Q: What does ML-r2SCAN meta-GGA give for Ti3Rh on amorphous SiO2 (remark: a learned potential made the glass)?
A: The unrelaxed work of separation is 2.93 J/m².